Approximate values: calculated results with some random noise added.

This section concerns V(O)–V(Zn) in IGZO (InGaZnO₄) (P2/m, ordered mixed crystal), whose (+2/+1) charge transition level below the CBM in approximate DFT-HSE06 is 2.90 eV.
The approximate DFT-HSE06 result for the (+2/+1) charge transition level below the CBM of Y(Zr)–V(O) in HZO (HfZrO₄) (Pc, ordered mixed crystal) is about 5.3 eV.
Property: (0/-2) charge transition level below the CBM; system: Al(Hf)–La(Hf) in ferroelectric orthorhombic hafnium oxide (remark: the host may rearrange around Al_Hf–La_Hf(0)); approximate DFT-HSE06 value: 4.65 eV.
Going by approximate DFT-HSE06, the (0/-1) charge transition level below the CBM for Sn on Ga's site next to a vacancy of As in zinc-blende GaAs (F-43m) (remark: Sn_Ga–v_As(-1) can rearrange into a lower defect; Sn_Ga–v_As can rearrange into a lower defect) should be about 0.31 eV.
Turning to Hᵢ–Hᵢ in zircon-type hafnium silicate, the approximate DFT-HSE06 (+2/0) charge transition level below the CBM amounts to about 3.01 eV.
For Hf(Zr)–V(Zr) in m-zirconia (remark: the host may rearrange around Hf_Zr–v_Zr(-1); Hf_Zr–v_Zr can rearrange into a lower defect), the (-1/-4) charge transition level below the CBM at the approximate DFT-HSE06 level of theory is about 2.79 eV.
The approximate DFT-HSE06 number for the (+2/+1) charge transition level below the CBM of Sc(Hf)–Sc(Hf) in baddeleyite-type hafnium oxide (remark: the host may rearrange around Sc_Hf–Sc_Hf(+2); the host may rearrange around Sc_Hf–Sc_Hf(+1)) is 5.6 eV.
Question: For Oᵢ–Oᵢ in IGZO (InGaZnO₄) (P2/m, ordered mixed crystal) (remark: O_i–O_i(-4) may not be converged; at or just beyond a band edge in HSE06), what is the (-2/-4) charge transition level below the CBM in approximate DFT-HSE06? Answer: about 0.5 eV.
For the (+1/0) charge transition level below the CBM of Mg on Hf's site next to Ti on Hf's site in HfO2 (Pca21) (remark: the host may rearrange around Mg_Hf–Ti_Hf(+1); a lower state of Mg_Hf–Ti_Hf(+1) may be missing; the host may rearrange around Mg_Hf–Ti_Hf(0)), approximate DFT-HSE06 yields 5.2 eV.
